Machine-learning estimates, not calculations

trigonal Sb₂Te (0001) deposited on tetragonal PbTiO₃ (100) / estimated r2SCAN+rVV10 (remark: this method failed a lab check: work of separation) / work of separation 0.43 J m⁻²
orthorhombic HfTe₅ (010) deposited on cubic ThO₂ (111) / estimated r2SCAN+rVV10 (remark: this method failed a lab check: work of separation) / work of separation 0.33 J m⁻²
trigonal NiTe₂ (0001) deposited on orthorhombic Ni₃B (010) / estimated r2SCAN+rVV10 / work of separation 2.78 J m⁻²
C2/c V2Se9(110) on Fm-3m SrO(100) / estimated r2SCAN+rVV10 / work of separation 0.47 J m⁻²
hexagonal Cr₂AlC (10-10) deposited on orthorhombic Pb₂OClF (001) / estimated r2SCAN+rVV10 (remark: this method failed a lab check: work of separation) / work of separation 0.75 J m⁻²
NaCl-type GdSb (100) deposited on orthorhombic CaSc₂O₄ (001) / estimated r2SCAN+rVV10 (remark: this method failed a lab check: work of separation) / work of separation 1.28 J m⁻²
body-centered cubic Na (110) deposited on monoclinic Zn₂V₂O₇ (110) / estimated r2SCAN+rVV10 (remark: this method failed a lab check: work of separation) / work of separation 1.22 J m⁻²
orthorhombic Ru₂Si (010) deposited on cubic CdS (110) / estimated r2SCAN+rVV10 (remark: this method failed a lab check: work of separation) / work of separation 1.57 J m⁻²
Pm-3m ErMg(110) on Pmmn Cu3Ge(100) / estimated r2SCAN+rVV10 / work of separation 2.66 J m⁻²
Ir (001) on a N-terminated antiperovskite-structured Ti₃AlN (111) substrate / estimated r2SCAN+rVV10 (remark: this method has passed no lab check, and failed one on pairs that react) / work of separation 5.06 J m⁻²
Pn-3m SiC2N4(100) on I4/mmm Sr4P2O(001) / estimated r2SCAN+rVV10 / work of separation 0.75 J m⁻²
I4/m Ti5Te4(110) on R-3m Bi4Se3(0001) / estimated r2SCAN+rVV10 / work of separation 0.45 J m⁻²
orthorhombic TiSi (110) deposited on orthorhombic Ni₃B (010) / estimated r2SCAN+rVV10 / work of separation 4.74 J m⁻²
delafossite PtCoO₂ (11-20) deposited on 3C-Ag (110) / estimated r2SCAN+rVV10 / work of separation 1.72 J m⁻²
cubic TlBr (110) deposited on rhombohedral NaInSe₂ (10-14) / estimated r2SCAN+rVV10 / work of separation 0.41 J m⁻²
tetragonal CuAu (101) deposited on tetragonal AcOCl (001) / estimated r2SCAN+rVV10 (remark: this method failed a lab check: work of separation) / work of separation 0.55 J m⁻²